compound & symmetry & case & functional & remark & result \\
\hline
Ti$_{3}$Al(0001)/BiGaO$_{3}$(001) interface & - & - & ML-r²SCAN+rVV10 with HSE06 band edges & this method failed a lab check & electron barrier 0.63 eV \\
RbPtPaSe$_{3}$ & No. 63 & temperature: 300 & ML-r²SCAN+rVV10 & - & mean lattice thermal conductivity with one isotope of each element at 300 K by the Boltzmann equation in r2SCAN 1.13 W/(m K) \\